Machine-learning estimates, not calculations

crystal & functional & remark & work of separation [J/m²] \\
\hline
Pnnm CuSe2(010) on C2/c Cu6Sn5(001) & ML-estimated r2SCAN+rVV10 & - & 1 \\
C2/m Hf2Te(100) on I41/amd TiO2(101) & ML-estimated r2SCAN+rVV10 & this method failed a lab check: work of separation & 1.8 \\
cubic Cu (100)/orthorhombic FeSi2 (010) & ML-estimated r2SCAN+rVV10 & this method failed a lab check: work of separation & 2.4 \\
cubic Li3NbO4 (110)/cubic K2S (110) & ML-estimated r2SCAN+rVV10 & - & 0.6 \\
film of Pt (111) on B-ended aluminium diboride-type AlB2 (0001) & ML-estimated r2SCAN+rVV10 & this method has passed no lab check, and failed one on pairs that react & 3 \\
I4/m Nb4N5(001) on P213 RhSi(100) & ML-estimated r2SCAN+rVV10 & - & 2.1 \\
hexagonal Y5Si3 (0001)/hexagonal MoS2 (0001) & ML-estimated r2SCAN+rVV10 & this method failed a lab check: work of separation & 1.4 \\
Pnma LaAsTe(001) on Fm-3m BaF2(111) & ML-estimated r2SCAN+rVV10 & - & 0.7 \\
tetragonal Pa (101)/hexagonal CaIn2P2 (0001) & ML-estimated r2SCAN+rVV10 & this method failed a lab check: work of separation & 2.4 \\
cubic BaMoO3 (100)/tetragonal CdSnP2 (100) & ML-estimated r2SCAN+rVV10 & this method failed a lab check: work of separation & 1.2 \\
hexagonal MnSb (10-10)/tetragonal Cu2ZnSiTe4 (001) & ML-estimated r2SCAN+rVV10 & this method failed a lab check: work of separation & 0.7 \\
film of Sr (001) on fluorite-type CoSi2 (111) & ML-estimated r2SCAN+rVV10 & this method has passed no lab check, and failed one on pairs that react & 2 \\
film of Os (0001) on wurtzite-type GaN (11−20) & ML-estimated r2SCAN+rVV10 & this method failed its lab check & 2.6 \\
P-62m TaN(10-10) on I4/m Ba2CaWO6(101) & ML-estimated r2SCAN+rVV10 & this method failed a lab check: work of separation & 2.8 \\
Fm-3m Pt(111) on P4/mmm CuAu(110) & ML-estimated r2SCAN+rVV10 & - & 3.5 \\
P63/mmc Tl(10-11) on I4/mmm Ca4As2O(101) & ML-estimated r2SCAN+rVV10 & this method failed a lab check: work of separation & 0.8 \\